ML estimates for materials that may not exist:

We ran ML-r²SCAN on Ag2MnTi2Se6 (space group No. 2) and found that its longitudinal acoustic velocity is 3.47 km/s. When Ba5VPd6 (space group No. 71) is calculated with ML-r²SCAN, the longitudinal acoustic velocity is 2.98 km/s. When SrSc2 (space group No. 227) is calculated with ML-r²SCAN, the longitudinal acoustic velocity is 4.35 km/s. We ran ML-r²SCAN on KBa21H18 (space group No. 5) and found that its longitudinal acoustic velocity is 2.63 km/s. We ran ML-r²SCAN on Fe2SnC (space group Pmmn) and found that its longitudinal acoustic velocity is 5.24 km/s. When Zn3TiO5 (space group P63/mmc) is calculated with ML-r²SCAN, the longitudinal acoustic velocity is 6.63 km/s. When ZnCu5Au7 (space group No. 44) is calculated with ML-r²SCAN, the longitudinal acoustic velocity is 3.49 km/s. When Sc4Pd2La3 (space group Fm-3m) is calculated with ML-r²SCAN, the longitudinal acoustic velocity is 3.78 km/s. When Sc2FeZn9 (space group P4/mmm) is calculated with ML-r²SCAN, the longitudinal acoustic velocity is 4.68 km/s. When Sc10Fe2Rh4Au (space group No. 156) is calculated with ML-r²SCAN, the longitudinal acoustic velocity is 4.68 km/s. When Ba3Y2Mg3Si10Pt (space group Cm) is calculated with ML-r²SCAN, the longitudinal acoustic velocity is 5.27 km/s. We ran ML-r²SCAN on Sr2SnGe2 (space group No. 15) and found that its longitudinal acoustic velocity is 3.86 km/s.